Q: What does ML-r2SCAN meta-GGA give for cubic Na3 Se4 V1 (space group P-43m)?
A: The maximum polar LO phonon wavenumber is 353 cm⁻¹.

Task: estimate the ML-r²SCAN and r²SCAN+rVV10 result for cubic Ba1 Se1 (space group F-43m).
Answer: maximum polar LO phonon wavenumber 169 cm⁻¹

Q: What does ML-r²SCAN+U and HSE06 give for SrMnV2O8 (space group C2/m)?
A: The maximum polar LO phonon wavenumber is 1016 cm⁻¹.

Task: estimate the ML-r²SCAN+rVV10 and r²SCAN result for Mg2P2Te6 (space group P-1).
Answer: maximum polar LO phonon wavenumber 396 cm⁻¹

Q: What does ML-r²SCAN and r²SCAN+rVV10 give for orthorhombic Se3 Sn1 Sr1 (space group Pnma)?
A: The maximum polar LO phonon wavenumber is 228 cm⁻¹.

Task: estimate the ML-r2SCAN meta-GGA result for orthorhombic Nd1 O3 Y1 (space group Pnma).
Answer: maximum polar LO phonon wavenumber 632 cm⁻¹

Q: What does ML-r2SCAN meta-GGA give for PbTeO3 (space group P2/c)?
A: The maximum polar LO phonon wavenumber is 745 cm⁻¹.

Task: estimate the ML-r²SCAN+rVV10 and r²SCAN result for monoclinic In1 P1 S2 Se2 (space group C2).
Answer: maximum polar LO phonon wavenumber 555 cm⁻¹

Q: What does ML-r2SCAN meta-GGA give for BaCaMo2O8 (space group I-4m2)?
A: The maximum polar LO phonon wavenumber is 950 cm⁻¹.

Q: What does ML-r²SCAN+rVV10 and r²SCAN give for trigonal Se3 Sn1 (space group P-3m1)?
A: The maximum polar LO phonon wavenumber is 244 cm⁻¹.

Task: estimate the ML-r²SCAN+rVV10 and r²SCAN result for orthorhombic Br3 Rb1 Sr1 (space group Pnma).
Answer: maximum polar LO phonon wavenumber 183 cm⁻¹

Task: estimate the ML-r²SCAN and PBEsol+U result for hexagonal Cs1 P1 Zn1 (space group P6_3/mmc).
Answer: maximum polar LO phonon wavenumber 327 cm⁻¹

Q: What does ML-r2SCAN meta-GGA give for triclinic Ca2 Hf2 O14 Si2 Sn1 Zr1 (space group P-1)?
A: The maximum polar LO phonon wavenumber is 1028 cm⁻¹.

Q: What does ML-r²SCAN+rVV10 and r²SCAN give for orthorhombic Ca1 Cd1 K2 Sb2 (space group Pmc2_1)?
A: The maximum polar LO phonon wavenumber is 205 cm⁻¹.

Task: estimate the ML-r2SCAN meta-GGA result for monoclinic In1 S6 Sc3 (space group C2/c).
Answer: maximum polar LO phonon wavenumber 401 cm⁻¹

Task: estimate the ML-r2SCAN meta-GGA result for monoclinic Ba1 O6 Ti1 Y2 (space group C2/m).
Answer: maximum polar LO phonon wavenumber 753 cm⁻¹

Task: estimate the ML-r2SCAN meta-GGA result for rhombohedral Ag6 Ca1 F8 (space group R-3).
Answer: maximum polar LO phonon wavenumber 415 cm⁻¹

Task: estimate the ML-r²SCAN and r²SCAN+rVV10 result for triclinic Cl2 O15 S4 (space group P1).
Answer: maximum polar LO phonon wavenumber 1477 cm⁻¹

Task: estimate the ML-r2SCAN meta-GGA result for trigonal O6 Sb1 Sr1 V1 (space group P312).
Answer: maximum polar LO phonon wavenumber 730 cm⁻¹

Q: What does ML-r²SCAN+U and HSE06 give for monoclinic Mg1 O6 Si2 Sr1 (space group C2/c)?
A: The maximum polar LO phonon wavenumber is 1137 cm⁻¹.

Q: What does ML-r²SCAN+U and HSE06 give for Ca2Cu2O5 (space group P42/nmc)?
A: The maximum polar LO phonon wavenumber is 708 cm⁻¹.

Q: What does ML-r2SCAN meta-GGA give for triclinic Al2 Ba1 Ge1 Te6 (space group P1)?
A: The maximum polar LO phonon wavenumber is 345 cm⁻¹.

Task: estimate the ML-r²SCAN+rVV10 and r²SCAN result for monoclinic Hf1 S3 Tl2 (space group P2_1/m).
Answer: maximum polar LO phonon wavenumber 326 cm⁻¹

Task: estimate the ML-r²SCAN+rVV10 and r²SCAN result for tetragonal Co1 Cu2 S4 Ti1 (space group I-42m).
Answer: maximum polar LO phonon wavenumber 426 cm⁻¹

Q: What does ML-r2SCAN meta-GGA give for orthorhombic La1 N4 Sr2 Ta1 (space group Pmn2_1)?
A: The maximum polar LO phonon wavenumber is 777 cm⁻¹.

Q: What does ML-r2SCAN meta-GGA give for monoclinic N1 O1 Se2 Y3 (space group C2/m)?
A: The maximum polar LO phonon wavenumber is 662 cm⁻¹.

Q: What does ML-r2SCAN meta-GGA give for cubic As1 Li1 P1 (space group P2_13)?
A: The maximum polar LO phonon wavenumber is 407 cm⁻¹.

Q: What does ML-r2SCAN meta-GGA give for rhombohedral C2 Mg1 O6 Sr1 (space group R-3)?
A: The maximum polar LO phonon wavenumber is 1571 cm⁻¹.

Q: What does ML-r²SCAN+U and HSE06 give for trigonal Ga4 O9 Sb2 (space group P-3c1)?
A: The maximum polar LO phonon wavenumber is 743 cm⁻¹.

Task: estimate the ML-r2SCAN meta-GGA result for MgScSiB13 (space group Pbam).
Answer: maximum polar LO phonon wavenumber 1106 cm⁻¹

Q: What does ML-r²SCAN+rVV10 and r²SCAN give for triclinic C9H16ClCuNO8 (space group P-1)?
A: The maximum polar LO phonon wavenumber is 3574 cm⁻¹.

Task: estimate the ML-r²SCAN+U and HSE06 result for monoclinic F5 Mn1 Y1 (space group C2/c).
Answer: maximum polar LO phonon wavenumber 600 cm⁻¹